Surrogate-model predictions

When HfC(110) with an Au(111) overlayer is calculated with estimated r2SCAN+rVV10 (remark: this method has passed no lab check, and failed one on pairs that react), the work of separation is 3.36 J/m2.
When a TiSi2(010) (Fddd)/Zr3O(0001) junction is calculated with estimated r2SCAN+rVV10, the work of separation is 3.74 J/m2.
When I4/mmm In(110) on Fd-3m SrPd2(111) is calculated with estimated r2SCAN+rVV10, the work of separation is 2.1 J/m2.
When an YB6(111)/monoclinic MoO2(010) junction is calculated with estimated r2SCAN+rVV10, the work of separation is 2.21 J/m2.
When an In(110)/SiC2N4(100) junction is calculated with estimated r2SCAN+rVV10 (remark: this method failed a lab check: work of separation), the work of separation is 0.66 J/m2.
When P4/mmm TaRu(111) on I4/mmm La2BiO2(101) is calculated with estimated r2SCAN+rVV10, the work of separation is 2.65 J/m2.
We ran estimated r2SCAN+rVV10 on a Pt(110)/tetragonal BaTiO3(110) junction (remark: this method failed a lab check: work of separation) and found that its work of separation is 1.64 J/m2.
We ran estimated r2SCAN+rVV10 on a RhSi(100)/Ni(110) junction and found that its work of separation is 4.2 J/m2.
We ran estimated r2SCAN+rVV10 on Fm-3m CoSi2(110) on Cmcm LaRh(010) and found that its work of separation is 2.39 J/m2.
We ran estimated r2SCAN+rVV10 on a Pt2Ge3(201)/TlErS2(0001) junction (remark: this method failed a lab check: work of separation) and found that its work of separation is 0.48 J/m2.
When Im-3m Li(111) on Fm-3m LiI(100) is calculated with estimated r2SCAN+rVV10 (remark: this method failed a lab check: work of separation), the work of separation is 0.39 J/m2.
When a Ti2N(111)/ErMg(100) junction is calculated with estimated r2SCAN+rVV10, the work of separation is 2.88 J/m2.
When a Ni5Ge3(110)/NbAs(101) junction is calculated with estimated r2SCAN+rVV10, the work of separation is 2.87 J/m2.
We ran estimated r2SCAN+rVV10 on P63/mmc Sr(0001) on C2/m Ta2Te3(20-1) and found that its work of separation is 1.35 J/m2.
When P6/mmm FeSn(0001) on P63/mmc Ti3AlC2(0001) is calculated with estimated r2SCAN+rVV10, the work of separation is 4.08 J/m2.
When Al(111) on NiSi(210) (MnP structure) is calculated with estimated r2SCAN+rVV10 (remark: this method has passed no lab check, and failed one on pairs that react), the work of separation is 2.48 J/m2.
We ran estimated r2SCAN+rVV10 on P4/nmm Ta2Se(001) on P212121 Ag2GeO3(001) (remark: this method failed a lab check: work of separation) and found that its work of separation is 0.74 J/m2.
When a VNi3(101)/Cu(110) junction is calculated with estimated r2SCAN+rVV10, the work of separation is 4.42 J/m2.
When Pm-3m RbGeI3(100) on Pm-3m BaZrO3(100) is calculated with estimated r2SCAN+rVV10, the work of separation is 0.62 J/m2.
When P6/mmm ScB2(10-11) on P-62m Pd2Ge(11-21) is calculated with estimated r2SCAN+rVV10, the work of separation is 2.67 J/m2.
We ran estimated r2SCAN+rVV10 on P4/mmm TaRu(101) on P42/mnm MgSb2O6(001) (remark: this method failed a lab check: work of separation) and found that its work of separation is 5.06 J/m2.
We ran estimated r2SCAN+rVV10 on I4/mcm W2B(001) on Fd-3m HfW2(100) and found that its work of separation is 6.54 J/m2.
We ran estimated r2SCAN+rVV10 on a LiBr(110)/LiOH(001) junction and found that its work of separation is 0.2 J/m2.
When a LaPt2(110)/Na2O(110) junction is calculated with estimated r2SCAN+rVV10 (remark: this method failed a lab check: work of separation), the work of separation is 1.61 J/m2.
When a Nb2B3(010)/TmIn3(100) junction is calculated with estimated r2SCAN+rVV10, the work of separation is 3.58 J/m2.
When Mo-terminated Mo3Si(001) with a La(001) overlayer is calculated with estimated r2SCAN+rVV10 (remark: this method has passed no lab check, and failed one on pairs that react), the work of separation is 2.97 J/m2.
When a Ru(0001)/Nb2Se(100) junction is calculated with estimated r2SCAN+rVV10, the work of separation is 3.33 J/m2.
When a Cu2SnTe3(121)/Sn(100) junction is calculated with estimated r2SCAN+rVV10, the work of separation is 0.7 J/m2.
We ran estimated r2SCAN+rVV10 on Pm-3n Mo3Ga(110) on Pm-3m SrMg(100) and found that its work of separation is 2.97 J/m2.
We ran estimated r2SCAN+rVV10 on Fm-3m PrH2(111) on I4/mcm TlInSe2(100) (remark: this method failed a lab check: work of separation) and found that its work of separation is 0.98 J/m2.
When a HfB2(0001)/ScPt3(111) junction is calculated with estimated r2SCAN+rVV10, the work of separation is 5.1 J/m2.
When a Ba2CaWO6(001)/CdGeAs2(100) junction is calculated with estimated r2SCAN+rVV10, the work of separation is 1.28 J/m2.